# Values estimated by a neural network for possibly hypothetical materials (not calculations)

crystal  symmetry  theory  remark  result
SnSe2 monolayer in contact with In(001)  -  ML-r²SCAN+rVV10  -  unrelaxed work of separation 1.26 J/m²
amorphous Ga10As18Te25S47  -  an ML model of a learned potential  -  density 3.96 g/cm³
KHfF5  P21/c  ML-PBE0  without LO-TO splitting  highest zone-center phonon 613 cm-1
amorphous (La2O3)0.317(Al2O3)0.27(TiO2)0.413  -  ML-r²SCAN  a learned potential made the glass  formation energy -3.36 eV/atom